NbV4Ac (F-43m) by ML-r2SCAN meta-GGA → bulk modulus B 106 GPa
wolfram, dilute Pt solute by ML-r2SCAN meta-GGA → solution enthalpy referenced to the pure solute element 0.93 eV
Ag2 Ga6 O19 Ru1 Sr6(011) (Pnma, #62), from the bulk band edges by ML-r2SCAN meta-GGA → ionization energy 4.71 eV
Pt15CuZn4 (P4/mmm) by ML-r2SCAN meta-GGA → predicted VBM–CBM gap 0.00 eV
Mo1 Nb6 Pt1 (I4/mmm, #139) by ML-r2SCAN meta-GGA → bulk modulus B 206 GPa
B1 Fe1 Ga4 (F4̄3m, #216) by ML-r2SCAN meta-GGA → G-modulus 44.3 GPa
Cs4PbCl6 (R-3c) by ML-r2SCAN+rVV10 → bulk modulus B 16.7 GPa
Ge2 Te1 V2 (I4/mmm, #139), neutral Te vacancy defect, Te-rich conditions by ML-r2SCAN meta-GGA → formation enthalpy 2.77 eV
Mg1 N2 Ti1 (I4₁/amd, #141), Mg and Ti on each other's sites, charge: 0 by ML-r2SCAN meta-GGA → total energy change on exchanging the positions of two nearby atoms 0.17 eV
amorphous Si₀.₅₃Al₀.₂₅Ge₀.₂₂O₁.₈₈ by ML-r2SCAN+rVV10 (remark: a learned potential made the glass) → formation energy relative to the pure elements -2.71 eV atom⁻¹
amorphous Nb₀.₄₉Te₀.₂₃Sb₀.₂₂Se₀.₀₆ by ML-r2SCAN with HSE06's shift (remark: a learned potential made the glass; this method failed a lab check) → predicted band gap energy by the Tauc method 1.83 eV
bilayer La2PBr2 by ML-r2SCAN+rVV10 (remark: this method failed a lab check) → W_sep 0.203 J m-2